Machine-learning estimates for known or invented materials

[ML-HSE06 with spin-orbit coupling where it matters, averaged at 300 K, over all directions] CdSe in P63mc: avg. mh* at the HSE06 level = 0.94 m_e
[ML-r2SCAN meta-GGA] COSCl2 in P2_1/c: valence-band hole effective mass = 7.8 m_e
[ML-HSE06 with spin-orbit coupling where it matters, averaged at 300 K, over all directions] SiS (silicon monosulfide) in R3m: avg. mh* at the HSE06 level = 0.280 m_e
[ML-r2SCAN meta-GGA] Rb3Lu(BO3)2 in P-3m1: valence-band hole effective mass = 2.18 m_e
[ML-r2SCAN meta-GGA] Mg2Ti3Se8 in P213: valence-band hole effective mass = 1.30 m_e
[ML-r2SCAN+rVV10] thallium gallium oxide TlGaO3 in P-31c: valence-band hole effective mass = 2.47 m_e
[ML-r2SCAN meta-GGA] Fr4Na4IrPb2F18 in Fm-3m: valence-band hole effective mass = 18.3 m_e
[ML-r2SCAN+rVV10] Ca2PbAsCl3 in P4/mmm: valence-band hole effective mass = 0.159 m_e
[ML-r2SCAN+rVV10] Cs2RuBr4F2 in C2/m: valence-band hole effective mass = 4.4 m_e
[ML-r2SCAN meta-GGA] gadolinium scandium oxide Gd3Sc13O24 in C2: valence-band hole effective mass = 6.7 m_e
[ML-HSE06 with spin–orbit coupling] GaCuZnSnTe4 in I-4: valence-band hole effective mass = 0.36 m_e
[ML-r2SCAN+U] nickel manganese tin oxide Ni14MnSnO16 in Pmmm: valence-band hole effective mass = 1.91 m_e